Surrogate-model predictions

Formula; Theory; Remark; W_sep [J/m^2]
Cu(100)/TaN(11-20) [P-6m2]; ML-r²SCAN+rVV10; -; 3.1
Fm-3m LaSe(100) on Fm-3m Mg2Si(110); ML-r²SCAN+rVV10; this method failed a lab check: work of separation; 1.18
NbSb2(20-1)/Y2C(0001); ML-r²SCAN+rVV10; -; 2.6
P-3m1 HfS2(0001) on Fm-3m Rb2Se(111); ML-r²SCAN+rVV10; -; 0.26
Sc5Ge3(0001)/AcCl3(10-10); ML-r²SCAN+rVV10; this method failed a lab check: work of separation; 0.83
IrGe4(10-11)/Nb3B4(001); ML-r²SCAN+rVV10; -; 3.57
Pm-3m LaSn3(110) on Pm-3m TiRe(110); ML-r²SCAN+rVV10; -; 2.99
Sc3InN(100)/Bi2Te2S(0001); ML-r²SCAN+rVV10; this method failed a lab check: work of separation; 1.76
HfTe5(010)/In4Sn3O12(001); ML-r²SCAN+rVV10; this method failed a lab check: work of separation; 0.32
SrN6(001)/LaOBr(001); ML-r²SCAN+rVV10; -; 0.28
Pt2Si(101)/Nb3Te(110); ML-r²SCAN+rVV10; -; 4.41
Pt2Si3(10-10)/HgCdO2(11-1); ML-r²SCAN+rVV10; this method failed a lab check: work of separation; 1.72